Room-temperature ML-estimated high-frequency dielectric constant of GaAgGe₃O₈: 2.72